Machine-learning estimates for real and hypothetical materials (not first-principles results):

[ML-r²SCAN with HSE06's shift] a-Hf24.1Y13O53.5N9.4 (remark: a learned potential made the glass; this method failed a lab check): estimated optical band gap (Tauc) = 4.07 eV
[ML-r²SCAN with HSE06's shift] amorphous indium-tellurium-selenium-sulfur (8 at.% In, 79 at.% Te, 5 at.% Se and 8 at.% S) (remark: a learned potential made the glass; this method failed a lab check): estimated optical band gap (Tauc) = 0.57 eV
[ML-r²SCAN with HSE06's shift] amorphous Si59Mg28Al13 oxide (remark: a learned potential made the glass; this method failed a lab check): estimated optical band gap (Tauc) = 6.22 eV
[ML-r²SCAN with HSE06's shift] a-Al-P-Mg-Si-O (cation ratio Al:P:Mg:Si = 61:19:13:7) (remark: a learned potential made the glass; this method failed a lab check): estimated optical band gap (Tauc) = 6.11 eV